# Learned estimates of DFT results (not calculations)

When a native oxygen interstitial (O_i) in Ba3SnO [No. 5] (in the growth that favours it most) is calculated with ML-r²SCAN with HSE06 band edges (remark: further charges may be stable), the formation energy at the VBM for charge state +1 is 1.12 eV.
When copper replacing gallium (Cu_Ga) in Ag2GaAlSe4 [No. 82] (in the growth that favours it most) is calculated with ML-r²SCAN+rVV10 with HSE06 band edges (remark: further charges may be stable), the formation energy at the VBM for charge state +1 is 0.91 eV.
When a missing gold atom (V_Au) in ZnMg4Au2O8 [No. 139] (in the growth that favours it most) is calculated with ML-r²SCAN with HSE06 band edges (remark: further charges may be stable), the formation energy at the VBM for charge state +1 is 3.79 eV.
When N on Se's site in Ba2GaAlSe5 [Cmc21] (in the growth that favours it most) is calculated with ML-r²SCAN+rVV10 with HSE06 band edges (remark: further charges may be stable), the formation energy at the VBM for charge state +1 is 2.17 eV.
We ran ML-r²SCAN with HSE06 band edges on Cl on O's site in CaZn3O4 [Cm] (in the growth that favours it most) (remark: further charges may be stable) and found that its formation energy at the VBM for charge state +1 is -2.09 eV.
We ran ML-r²SCAN with HSE06 band edges on F on O's site in HfTiO4 [P-1] (in the growth that favours it most) (remark: further charges may be stable) and found that its formation energy at the VBM for charge state +1 is -3.55 eV.
When a native antimony interstitial (Sb_i) in B6Sb [No. 166] (in the growth that favours it most) is calculated with ML-r²SCAN with HSE06 band edges (remark: further charges may be stable), the formation energy at the VBM for charge state +1 is 5.37 eV.
When arsenic replacing sulfur (As_S) in Dy2MgS4 [No. 62] (in the growth that favours it most) is calculated with ML-r²SCAN with HSE06 band edges (remark: further charges may be stable), the formation energy at the VBM for charge state +1 is 0.80 eV.